Estimates, from a fitted model

ML-estimated enthalpy of formation from the elements [eV/atom]
YPd₂ -0.85
HfMgS₃ -1.76
Zr₂Al₃Au₃I₁₈Cl₈ -0.90
ReI₄ -0.12
SbON -0.48
Ni₈GeS₆ -0.45
MnIO₃ -1.15
H2Zn 0.04
TiC₀.₈₈₂₇N₀.₀₂₇₃ -0.99
SrB2(SO4)4 -1.96
Cd2Au -0.15
EuPt3 -0.76
NaCdCl₃ -1.65
NdS₀.₁Se₀.₉I -1.97
Na₂PtPb₂OF₈ -2.16
Na₃V₃In₄S₁₅ -0.89
RbS₂N₂ -0.12
Mg₃As₂O₇.₉₅Se₀.₀₅ -2.36
KCsO -1.26
ON₆ 0.54
cubic Cs₂TcCl₆ (cesium hexachlorotechnetate) (Fm3̄m, #225) -1.67
K₃B₂₀ -0.15
AlBrO -2.54
OsPb₂ 0.27